According to ML-r2SCAN, Ti₂V₇CuW₂ in P3 has a predicted band gap E_g of 0.00 eV.

At the ML-r2SCAN level, LaSbSiO₆ in P6₃22 shows an average lattice thermal conductivity κ_L at 300 K without isotope scattering (Boltzmann transport equation, r2SCAN) of 11.1 W/m·K.

At the ML-r2SCAN level, a LaCoPtSi₂(103) slab in P4/nmm shows a surface formation energy of 1.46 J/m².

According to ML-r²SCAN+rVV10 with HSE06 band edges, an As₂Te₃ (100) (C2/m)/ZnPtF₆ (011̄2) (R3̄) junction has a valence-band edge of As₂Te₃ above that of ZnPtF₆ of 3.70 eV.

At the ML-r²SCAN+rVV10 level, amorphous Ta63Te34Si3 oxide (remark: a learned potential made the glass) shows a modulus of elasticity in tension of 73 GPa.

According to ML-r2SCAN, MoO(SeO4) in P-1 (remark: without LO-TO splitting) has a highest phonon wavenumber at q = 0 (without LO–TO splitting) of 989 1/cm.

At the ML-r2SCAN level, amorphous SiO₂/HfO₂ with a mixed-oxide dipole layer (50% Lu, 50% Ag) (remark: a learned potential made the glass; this method failed a lab check; the HfO2 is largely crystalline) shows a Vth change of -0.805 V.

According to ML-r2SCAN, Ca₃PdMg in P2₁/m has a predicted band gap E_g of 0.00 eV.